Crystal  Space group  Theory  Remark  Highest phonon wavenumber at q = 0 (without LO–TO splitting) [1/cm]
NbYO₄  Cmc2₁  ML-DFT (r2SCAN)  without LO-TO splitting  834
Mn₂LaGeN  Cmcm  ML-DFT (r2SCAN)  without LO-TO splitting  569
Pt₂Er₂Se₇  Fd3̄m  ML-DFT (r2SCAN)  without LO-TO splitting  242
BiCsOTe  P4/nmm  ML-DFT (r2SCAN)  without LO-TO splitting  437
MgHo₂GeO₆  P2₁/c  ML-hybrid DFT (HSE06)  without LO-TO splitting  699
NpScLaO₆  P3̄1c  ML-DFT (r2SCAN)  without LO-TO splitting  694
Al₂BiSe₄  P4/nnc  ML-r2SCAN+rVV10  without LO-TO splitting  439
FeMgGe₂O₆  C2/c  ML-r2SCAN+U  without LO-TO splitting  837
AlMgLiP₂  F4̄3m  ML-r2SCAN+rVV10  without LO-TO splitting  438
BaCaBiSbO6  R3  ML-DFT (r2SCAN)  without LO-TO splitting  681
YWO4  C2  ML-r2SCAN+U  without LO-TO splitting  827
ScAgO₂  P2/c  ML-DFT (r2SCAN)  without LO-TO splitting  628
SnHgAg₂S₄  I4̄  ML-DFT (r2SCAN)  without LO-TO splitting  334
Cd3Se2S  Cc  ML-r2SCAN+rVV10  without LO-TO splitting  272
UCa₃O₆  R3̄  ML-hybrid DFT (HSE06)  without LO-TO splitting  740
Cu2As3  Cmcm  ML-DFT (r2SCAN)  without LO-TO splitting  255
CrZn₆Se₄S₃  I4̄  ML-r2SCAN+rVV10  without LO-TO splitting  318
Zn₃P₂O₈  P2₁/c  ML-DFT (r2SCAN)  without LO-TO splitting  1141
Mn₄MgO₈  R3̄m  ML-r2SCAN+U  without LO-TO splitting  631
HgAg₂SiS₄  Pmn2₁  ML-DFT (r2SCAN)  without LO-TO splitting  515
Au₂Hf₄CN  P3̄m1  ML-DFT (r2SCAN)  without LO-TO splitting  609
MnBiS₂Cl  Pnma  ML-DFT (r2SCAN)  without LO-TO splitting  311
BaAl4Se7  Pc  ML-HSEsol  without LO-TO splitting  449
Tl₂AuLa  P4/nmm  ML-r2SCAN+rVV10  without LO-TO splitting  125